Surrogate-model predictions

surrogate HSE06 gives chlorine on the arsenic site next to tin on the gallium site in CuAu-I ordered InGaAs2 (an ordered alloy) a binding energy associated with Cl_As(0) + Sn_Ga(+1) → Cl_As–Sn_Ga(+1) of 0.46 eV.
ML-estimated HSE06 gives a Be substitutional on Ga adjacent to the vanadium interstitial in beta-gallium(III) oxide (remark: shallow levels aren't counted) a (+/0) CTL above the VBM of 3.76 eV.
ML-estimated HSE06 gives a nearest-neighbor pair of an extra, interstitial Be atom and Sr substituting for Al in α-Al2O3 (remark: shallow levels aren't counted) a +1/-1 thermodynamic level (from VBM) of 6.38 eV.
ML-predicted HSE06 predicts that one Br atom in place of a host O atom with Cd at a site normally held by In as its nearest neighbour in crystalline InGaZnO4, with Ga and Zn ordered in rows has an equilibrium binding energy at mid-gap of 0.7 eV.
ML-HSE06 predicts that the nearest-neighbour pair of one Cd atom in place of a host B atom and an extra Be atom between lattice sites in hexagonal BN has a binding energy evaluated at mid-gap of 3.8 eV.
ML-estimated HSE06 gives the As_Si-Cu_i complex in α-quartz SiO2 a binding energy for As_Si(-1) + Cu_i(-1) → As_Si–Cu_i(-2) of 0.26 eV.
estimated HSE06 gives a Ge atom occupying a Si site next to substitutional W on the Hf sublattice in hafnon (HfSiO4) (remark: shallow levels aren't counted) a transition level above valence band (-2/-3) of 6.24 eV.
ML-predicted HSE06 gives substitutional Ca on the Zr site in the first coordination shell of the V_Zr defect in monoclinic ZrO2 (remark: shallow levels aren't counted) an energy of the -2/-4 transition above the valence band top of 2.21 eV.
surrogate HSE06 gives a single Si vacancy with substitutional Mn on the C site as its nearest neighbour in 4H-SiC a neutral binding energy of 5.53 eV.
ML-predicted HSE06 gives the first-neighbour pair formed by substitutional Zr on the Ti site and the Nb-on-Ti substitution in rutile TiO2 a pair binding energy (Nb_Ti(+1) + Zr_Ti(0) → Nb_Ti–Zr_Ti(+1)) of -0.05 eV.
estimated HSE06 gives a C_i interstitial beside molybdenum substituting for indium in zinc-blende InP (remark: shallow levels aren't counted) a ε(+2/+1) − E_V of 0.29 eV.
surrogate HSE06 predicts that the Be_Zn-N_i pair in wurtzite ZnO (remark: shallow levels aren't counted) has a +1/0 level, VBM-referenced of 1.25 eV.
estimated HSE06 gives the 1NN complex of one Y atom in place of a host Ga atom with one Si atom in place of a host N atom in α-GaN a fixed-charge binding energy (q = +4) of 1.11 eV.
ML-estimated r²SCAN gives vanadium migration by the vacancy mechanism in Ge in Fd-3m (diamond-cubic, on Ge's site, paired with a vacancy of Ge, charge -2) a migration barrier of 1.27 eV.
surrogate HSE06 predicts that a complex of a N_O substitution and substitutional N on the O sublattice in HfO2 in Pca21 (remark: shallow levels aren't counted) has a transition level above valence band (+4/+3) of 1.53 eV.
ML-HSE06 predicts that a complex of Ga substituting for Al and an O interstitial in wurtzite AlN has a binding energy (positive if they attract) (Fermi level at mid-gap) of -0.04 eV.
ML-estimated HSE06 predicts that P migration by the interstitial mechanism in In2O3 in Ia-3 (bixbyite, charge +3) has an activation energy for migration of 1.61 eV.
surrogate DFT-HSE06 predicts that a complex of an interstitial vanadium atom and an interstitial F atom in zinc-blende SiGe (an ordered alloy) has a pairing energy (positive = bound) for E_F at the VBM of 0.32 eV.
ML-estimated HSE06 gives Cl on As's site next to O on As's site in zinc-blende GaAs in F-43m a binding energy for Cl_As(+2) + O_As(+1) → Cl_As–O_As(+3) of -0.18 eV.
ML-estimated HSE06 predicts that a K_i interstitial beside a Se_S substitution in cubic ZnS has an energy released by the reaction Se_S(0) + K_i(+1) → Se_S–K_i(+1) of 0.11 eV.
surrogate HSE06 gives the Al_Ge-C_i complex in rutile GeO2 in P42/mnm (remark: shallow levels aren't counted) a ε(0/-1) above the valence band maximum of 3.47 eV.
ML-r2SCAN gives W_Ga with a neighbouring V_Ga in the -2 charge state in zinc-blende GaP a diffusion barrier of 2.38 eV.
ML-predicted HSE06 predicts that a single Li interstitial and Sn occupying one C site side by side in C in Fd-3m has a charge-neutral pair binding energy of 1.37 eV.
estimated r2SCAN predicts that migration of interstitial selenium in Sc2O3 in Ia-3 (bixbyite, charge +2) has an energy barrier for diffusion (excluding formation) of 1.44 eV.